Approximate values: calculated results with some random noise added.

The approximate r²SCAN+rVV10 value of the work of separation for an orthorhombic Si$_2$N$_2$O (110)/rhombohedral LaAlO$_3$ (0001) junction is about 1.81 J/m².
Evaluating the work of separation for a L12 CuAu$_3$ (111)/trigonal Co$_2$AlSi$_2$ (01-11) junction with approximate r²SCAN+rVV10 gives about 2.4 J/m².
For Cu3Au(111) on BaF2(110) (fluorite structure) (remark: this method failed a lab check: a work of adhesion's change between two substrates), we find the approximate r²SCAN+rVV10 work of separation to be 0.3 J/m².
For reference, the approximate r²SCAN+rVV10 work of separation for I4/mmm NbGa3(101) on Pnma GeSe(100) (remark: this method failed a lab check: work of separation) is about 1.07 J/m².
The short answer is that the approximate r²SCAN+rVV10 work of separation for a monoclinic CuAl (11-2)/monoclinic TaSe$_3$ (001) junction is about 1.5 J/m².
Evaluating the work of separation for a hexagonal Ru (0001)/orthorhombic MgB$_7$ (011) junction (remark: this method failed a lab check: work of separation) with approximate r²SCAN+rVV10 gives about 4.18 J/m².
In approximate r²SCAN+rVV10, the work of separation associated with P63/mmc AuSn(10-10) on P21/c As2S3(010) (remark: this method failed a lab check: work of separation) is 0.84 J/m².
The approximate r²SCAN+rVV10 functional places the work of separation for an orthorhombic Sb$_2$Se$_3$ (101)/cubic CeO$_2$ (110) junction at 0.15 J/m².
The short answer is that the approximate r²SCAN+rVV10 work of separation for TiN(001) on ThO2(110) (fluorite structure) (remark: this method failed a lab check: a work of adhesion's change between two substrates) is 1.45 J/m².
Applied to the Pt (001)–layered boron nitride-type BN (0001) interface (remark: this method failed its lab check), approximate r²SCAN+rVV10 gives the work of separation as 0.58 J/m².
The table lists the approximate r²SCAN+rVV10 work of separation for an orthorhombic Zr$_3$AlN (001)/hexagonal CaP (10-10) junction (remark: this method failed a lab check: work of separation) as 2.11 J/m².
Approximate r²SCAN+rVV10 puts the work of separation for P21/m HfSe3(001) on Pn-3m SiC2N4(110) at about 0.43 J/m².
This section concerns a hexagonal CaIn$_2$P$_2$ (10-10)/tetragonal InGaAs$_2$ (100) [zincblende (110)] junction, whose work of separation in approximate r²SCAN+rVV10 is about 0.9 J/m².
Method: approximate r²SCAN+rVV10; property: work of separation; structure: a TiO$_2$ (112) [I4$_1$/amd]/rhombohedral NaLuS$_2$ (10-14) junction; value: 1.20 J/m².
Question: For a cubic ScAs (100)/cubic Fe$_3$O$_4$ (100) junction, what is the work of separation in approximate r²SCAN+rVV10? Answer: about 0.69 J/m².
The work of separation obtained with approximate r²SCAN+rVV10 for Co(0001) on AlF3(11−20) (rhombohedral trifluoride structure) (remark: this method failed a lab check: a work of adhesion's change between two substrates) is 0.49 J/m².
